Output of a DFT surrogate for materials that may not exist

ML-r2SCAN meta-GGA run on TaPt3/N-terminated diamond (100) finished: interface energy E_int = 3.90 J/m^2
ML-r2SCAN+rVV10 run on AlZnOx glass (Al:Zn = 59:41) (remark: a learned potential made the glass) finished: mass density = 3.94 g cm⁻³
ML-r2SCAN, with HSE06's ε∞ run on Mn3Ga3CuSnO12 in P-1 finished: total (electronic + ionic) dielectric constant = 11.7
ML-HSE06+SOC run on Ge0.9375Sn0.0625/AlAs0.875P0.125 on Ge(001) (remark: this method failed a lab check) finished: conduction band lineup (AlAs0.875P0.125 measured from Ge0.9375Sn0.0625) = -0.05 eV
ML-r2SCAN+rVV10 run on Sc2Pb2O7 in P21/m finished: predicted band-gap energy = 1.35 eV
ML-r2SCAN meta-GGA run on Na2Zn2O3 in P43212, (110) surface finished: VBM depth below vacuum = 4.23 eV
ML-r2SCAN meta-GGA run on NaFeS2 in R-3m, (10-14) surface plane, from the bulk band edges finished: VBM depth below vacuum = 5.07 eV
ML-DD-RSH-CAM run on CeO2 in Fm-3m, Cl on the O site (remark: further charges may be stable) finished: (1+/0) thermodynamic transition level above the valence band edge = 3.19 eV
ML-r2SCAN meta-GGA run on crystalline Ta3Mg/amorphous Al2O3 interface (remark: a learned potential made the glass) finished: unrelaxed W_sep = 3.17 J/m^2
ML-DFT (PBEsol) run on Cd5Ni8Au3 in Pmm2 finished: modulus of rigidity = 43.9 GPa
ML-r2SCAN with HSE06 band edges run on Cd4Ta2O9 in P-3c1, vacant O site, in the growth regime where the defect forms most readily (remark: further charges may be stable) finished: formation energy ΔE_f with the Fermi level at the center of the bandgap = 0.49 eV
ML-r2SCAN+rVV10 run on SrAgTeF in P4/nmm, (001) surface plane finished: VBM depth below vacuum = 4.98 eV
ML-r2SCAN+rVV10 with HSE06 band edges run on trigonal BaMg2As2 (10-11) with a trigonal Ag2BaS2 (10-11) overlayer finished: valence band lineup (Ag2BaS2 measured from BaMg2As2) = -0.79 eV
ML-r2SCAN+rVV10 run on Ni(001) on Ta3N5(110) (pseudobrookite structure) (remark: this method failed a lab check) finished: interface separation energy = 2.42 J/m^2
ML-r2SCAN+U run on Ni38TeO40 in Cm finished: formation energy from the elements = -1.16 eV atom⁻¹
ML-HSE06 hybrid DFT run on InP in P212121, (010) surface plane, from the bulk band edges finished: VBM depth below vacuum = 5.55 eV